Within ML-DFT (r2SCAN), V2 W1 (space group I4/mmm) is found to have a lowest free-carrier plasma energy of 5.82 eV.
Ga1 Ir1 Sb2 (space group Cmcm) was studied in ML-r2SCAN+rVV10, where its lowest free-carrier plasma energy equals 2.36 eV.
Within ML-DFT (r2SCAN), Co1 Mg3 Sc1 Si2 (space group Cm) is found to have a lowest free-carrier plasma energy of 1.63 eV.
Within ML-DFT (r2SCAN), Li3Y2Ge9 (space group Imm2) is found to have a lowest free-carrier plasma energy of 2.03 eV.
Within ML-r2SCAN+rVV10, Au2 In2 Pt1 Sn2 (space group C2/m) is found to have a lowest free-carrier plasma energy of 4.75 eV.
Within ML-DFT (r2SCAN), Ag4 La3 Ni1 (space group Pmmm) is found to have a lowest free-carrier plasma energy of 3.26 eV.
Within ML-DFT (r2SCAN), Ag2 Al1 Ba4 (space group R-3m) is found to have a lowest free-carrier plasma energy of 2.00 eV.
Within ML-DFT (r2SCAN), Ac3 La5 Np3 S16 Y5 (space group R-3m) is found to have a lowest free-carrier plasma energy of 3.02 eV.
As2 Hf1 Ta1 (space group R-3m) was studied in ML-DFT (r2SCAN), where its lowest free-carrier plasma energy equals 4.67 eV.
Within ML-DFT (r2SCAN), Fe2 Nb1 Ti3 (space group Cmmm) is found to have a lowest free-carrier plasma energy of 3.17 eV.
Within ML-DFT (r2SCAN), Al1 Hf4 V1 (space group P4/mcc) is found to have a lowest free-carrier plasma energy of 1.70 eV.
Ba3 Mg4 Ti4 (space group C2/m) was studied in ML-DFT (r2SCAN), where its lowest free-carrier plasma energy equals 1.05 eV.
Ir1 Mg1 Zn2 (space group I4/mmm) was studied in ML-DFT (r2SCAN), where its lowest free-carrier plasma energy equals 5.60 eV.
Al5 Bi2 C7 Sc11 Zr6 (space group P4/mmm) was studied in ML-DFT (r2SCAN), where its lowest free-carrier plasma energy equals 1.15 eV.
Ir2 Na2 U1 (space group P-3m1) was studied in ML-DFT (r2SCAN), where its lowest free-carrier plasma energy equals 1.71 eV.
Within ML-DFT (r2SCAN), Ag4Au5In (space group P4/mmm) is found to have a lowest free-carrier plasma energy of 7.01 eV.
Within ML-DFT (r2SCAN), Ag2 La3 W1 Zn3 (space group P-62m) is found to have a lowest free-carrier plasma energy of 2.53 eV.
Co4Ni7Hg2Pd (space group P3) was studied in ML-DFT (r2SCAN), where its lowest free-carrier plasma energy equals 4.34 eV.
Y4In2Sc5 (space group P2/m) was studied in ML-DFT (r2SCAN), where its lowest free-carrier plasma energy equals 1.21 eV.
Ir8 Sc3 Zr1 (space group P3m1) was studied in ML-DFT (r2SCAN), where its lowest free-carrier plasma energy equals 2.50 eV.
As2 Ca1 Mn1 Th1 (space group I-4m2) was studied in ML-DFT (r2SCAN), where its lowest free-carrier plasma energy equals 1.45 eV.
Al2 Mn1 Si2 Y1 (space group Cmcm) was studied in ML-DFT (r2SCAN), where its lowest free-carrier plasma energy equals 1.69 eV.
Bi1 Y2 Zn9 (space group R-3m) was studied in ML-DFT (r2SCAN), where its lowest free-carrier plasma energy equals 3.61 eV.
Within ML-DFT (r2SCAN), Hg4 Ir1 Ti1 (space group C2/m) is found to have a lowest free-carrier plasma energy of 2.70 eV.
Within ML-DFT (r2SCAN), Fe1 Ni4 Pd2 Zn2 (space group Fmm2) is found to have a lowest free-carrier plasma energy of 4.77 eV.
Ca1 Ni4 Rh1 (space group Pbam) was studied in ML-DFT (r2SCAN), where its lowest free-carrier plasma energy equals 3.47 eV.
Co1 Ga2 In3 La3 (space group P-62m) was studied in ML-DFT (r2SCAN), where its lowest free-carrier plasma energy equals 1.86 eV.
Within ML-DFT (r2SCAN), Fe1 Pd5 Ta4 Te2 V2 (space group P4/mmm) is found to have a lowest free-carrier plasma energy of 1.56 eV.
Al5 Cu5 La3 Si3 (space group Immm) was studied in ML-DFT (r2SCAN), where its lowest free-carrier plasma energy equals 2.66 eV.
Hf1 Mg1 Rh1 Ta1 (space group Imm2) was studied in ML-DFT (r2SCAN), where its lowest free-carrier plasma energy equals 2.76 eV.
Al2Pd9Au (space group P3) was studied in ML-DFT (r2SCAN), where its lowest free-carrier plasma energy equals 3.51 eV.
Fe1 Hf6 Ni1 (space group R-3) was studied in ML-DFT (r2SCAN), where its lowest free-carrier plasma energy equals 2.17 eV.